These calculated values have been blurred a little, so none is exact.

With the approximate PBE0 functional, the (2+/+) charge transition level above the VBM for a calcium–carbon defect pair (Ca_Hf–C_O) in monoclinic hafnium oxide (P21/c) (remark: the host may rearrange around C_O–Ca_Hf(+1)) works out to about 3.4 eV.
Based on approximate HSE, the (-/2-) charge transition level below the CBM for N on S's site next to N on S's site in 2H-WS2 (P63/mmc) (remark: N_S–N_S(-1) has its parts in two layers; N_S–N_S(-2) has its parts in two layers) is estimated at 0.4 eV.
What does approximate HSE give for the migration barrier height along [0 0 1] of Mg_i migration in rutile titanium dioxide (q=+2)? about 0.4 eV.
Within approximate HSE, the maximum saddle-point energy of jumps in which the solute moves for vacancy-mediated germanium diffusion on the silicon sublattice in silicon (Si) (q=0) comes to 0.65 eV.
